# Estimates from a network trained on simulations for materials that may not exist (not calculations)

amorphous 52.7Y2O3–47.3TiO2 (mol%)
functional: ML-r²SCAN with HSE06's shift
remark: a learned potential made the glass; this method failed a lab check
predicted Tauc gap: 4.56 eV

amorphous Se9Sb10Te81
functional: ML-r²SCAN with HSE06's shift
remark: a learned potential made the glass; this method failed a lab check
predicted Tauc gap: 0.51 eV

amorphous Zr52La40B8 oxynitride with 26% N
functional: ML-r²SCAN with HSE06's shift
remark: a learned potential made the glass; this method failed a lab check
predicted Tauc gap: 3.53 eV

amorphous Sb15Si10Te65Se10
functional: ML-r²SCAN with HSE06's shift
remark: a learned potential made the glass; this method failed a lab check
predicted Tauc gap: 0.75 eV